Machine-learning estimates, not calculations

Formula  Symmetry  System  Theory  Remark  Result
α-quartz SiO2  -  barium replacing a silicon atom paired with a Li_Si substitution  ML-HSE06  shallow levels aren't counted  energy of the -1/-2 transition above the valence band top 3.88 eV
zinc-blende GaP  F-43m  N interstitial adjacent to a single In atom replacing Ga  surrogate HSE06  shallow levels aren't counted  transition level above valence band (+1/0) 0.44 eV
Y2O3  Ia-3  B migration by the interstitial mechanism, bixbyite, charge -1  estimated r2SCAN  -  diffusion barrier 1.78 eV
monoclinic HfO2  -  Cd_Hf substitutional defect and Ti on the Hf sublattice on neighbouring sites  ML-estimated HSE06  shallow levels aren't counted  -2/-3 charge-state transition energy above the VBM 4.31 eV
zinc-blende InP  -  C on P's site next to interstitial Co  estimated HSE06  shallow levels aren't counted  ε(+1/0) referenced to the valence band edge 0.67 eV
theta-Al2O3  -  B_Al-Te_O pair  ML-estimated HSE06  -  E_B (neutral) 1.26 eV
hafnon, HfSiO4  -  Al_Si-Co_i complex  ML-HSE06  shallow levels aren't counted  +2/+1 thermodynamic level (from VBM) 1.53 eV
InGaZnO4  P2/m  diffusing Mn interstitials in the +4 charge state, ordered crystalline  estimated HSE06  -  migration barrier 1.38 eV
diamond cubic Si  Fd-3m  Bi on Si's site next to interstitial vanadium (V, which isn't a vacancy)  ML-estimated HSE  shallow levels aren't counted  E(1+/0) - E_VBM 0.81 eV
bulk hexagonal BN  -  first-neighbour pair formed by Ga on the B sublattice and Y on the B sublattice  ML-predicted HSE06  -  binding energy (positive if they attract) (Ga_B(0) + Y_B(0) → Ga_B–Y_B(0)) 0.12 eV
BAs  F-43m  Ti_B + V_B complex in the 0 charge state, zinc-blende  surrogate HSE06  -  kinetic barrier to long-range diffusion 4.11 eV
wurtzite GaN  P63mc  Br replacing a N atom next to a Be_i interstitial  ML-predicted HSE06  shallow levels aren't counted  thermodynamic +4/+2 level above the valence band 1.98 eV
Cu2O  Pn-3m  La migration by the interstitial mechanism, cuprite, charge +3  surrogate r2SCAN  -  energy barrier for diffusion (excluding formation) 0.96 eV
4H-SiC  -  In_Si + V_Si complex carrying total charge +3  estimated r2SCAN  -  hopping barrier for long-range diffusion 5.4 eV
zinc-blende GaAs  -  nearest-neighbour pair of one Na atom in place of a host Ga atom and an interstitial C atom  surrogate HSE06  shallow levels aren't counted  -1/-2 thermodynamic level (from VBM) 0.84 eV
zinc-blende ZnSe  -  substitutional C on the Se site in the first coordination shell of As substituting for Se  ML-HSE06  shallow levels aren't counted  transition level above valence band (-2/-3) 1.51 eV